Machine-learning estimates for possibly hypothetical materials:

a-LaSe1.09N0.27 on a GaN substrate by ML-r2SCAN with hybrid band edges (remark: a learned potential made the glass; this method failed a lab check) => electron tunneling barrier 0.8 eV
amorphous Ge0.8Mg0.2O1.54N0.17 on GaN by ML-r2SCAN with hybrid band edges (remark: a learned potential made the glass; this method failed a lab check) => electron tunneling barrier 0.9 eV
a-Sn0.7Si0.3O2 on a 4H-SiC substrate by ML-r2SCAN with hybrid band edges (remark: a learned potential made the glass; this method failed a lab check) => electron tunneling barrier -1.3 eV
a-In0.5Ti0.5O1.5N0.17 on a single-layer MoS2 substrate by ML-r2SCAN with hybrid band edges (remark: a learned potential made the glass; this method failed a lab check) => electron tunneling barrier 0.6 eV
a-Al0.9Ga0.1O1.5 on a GaP substrate by ML-r2SCAN with hybrid band edges (remark: a learned potential made the glass; this method failed a lab check) => electron tunneling barrier 1.4 eV
a-Zr0.7Si0.3O1.45N0.36 on a 4H-SiC substrate by ML-r2SCAN with hybrid band edges (remark: a learned potential made the glass; this method failed a lab check) => electron tunneling barrier 0.4 eV
a-La0.5Zn0.5O1.5Al0.17 on a GaAs substrate by ML-r2SCAN with hybrid band edges (remark: a learned potential made the glass; this method failed a lab check) => electron tunneling barrier 1.3 eV
amorphous Pr0.9Ti0.1O0.94N0.4 on 4H-SiC by ML-r2SCAN with hybrid band edges (remark: a learned potential made the glass; this method failed a lab check; 4f levels left out) => electron tunneling barrier -0.4 eV
a-Al0.8Zr0.2O1.6 on a single-layer MoTe2 substrate by ML-r2SCAN with hybrid band edges (remark: a learned potential made the glass; this method failed a lab check) => electron tunneling barrier 1.7 eV
a-Zn0.6Y0.4O1.2 on a GaP substrate by ML-r2SCAN with hybrid band edges (remark: a learned potential made the glass; this method failed a lab check) => electron tunneling barrier -0.1 eV
a-Ge0.6Al0.4O1.1N0.47 on a GaN substrate by ML-r2SCAN with hybrid band edges (remark: a learned potential made the glass; this method failed a lab check) => electron tunneling barrier 1.2 eV
a-Hf0.9Si0.1O2 on a 4H-SiC substrate by ML-r2SCAN with hybrid band edges (remark: a learned potential made the glass; this method failed a lab check) => electron tunneling barrier 1.1 eV
amorphous Hf0.7Si0.3O1.71N0.19 on Ge by ML-r2SCAN with hybrid band edges (remark: a learned potential made the glass; this method failed a lab check) => electron tunneling barrier 2.8 eV
a-B0.8Ga0.2O1.5 on a single-layer MoS2 substrate by ML-r2SCAN with hybrid band edges (remark: a learned potential made the glass; this method failed a lab check) => electron tunneling barrier 2.5 eV
a-Dy0.8Al0.2O1.5 on a Ge substrate by ML-r2SCAN with hybrid band edges (remark: a learned potential made the glass; this method failed a lab check; 4f levels left out) => electron tunneling barrier 2.7 eV
amorphous P2O5 on Ge by ML-r2SCAN with hybrid band edges (remark: a learned potential made the glass; this method failed a lab check) => electron tunneling barrier 4.5 eV